Estimates, from a fitted model

For each compound: ML-estimated v_L [mm/μs]; ML-estimated thermal conductivity k [W/(m K)]; ML-estimated formation enthalpy per atom [eV/atom]
PCl5 2.68 1.23 -0.75
Co2VGe 6.0 15.3 -0.32
AlAg4P2 4.11 15.3 -0.14
TaGaP 5.4 13.4 -0.65
K8Zn13.59Cu4.41Sb28 [Pm-3n] 3.43 3.37 -0.25
Mn1.071Zn0.0086Cd0.0004Ag0.02Te 3.57 2.05 -0.53
Sr(HO)2 4.34 8.1 -2.01
Sr5P8 4.99 2.18 -1.02
BTe2Au 3.31 2.90 0.06
SrSiSb 4.22 9.9 -0.64
As0.02Hf0.98 3.74 20.0 -0.12
SmNi0.9Co0.1Sb 4.42 2.23 -0.95
Cu0.7Ag0.3InTe2 3.42 1.78 -0.31
CrGeSe3 3.41 2.78 -0.54
Ni4Sb5.91Sn6.09 4.33 32.6 -0.23
Cu0.3Ag0.7InTe2 [#122] 3.29 1.39 -0.30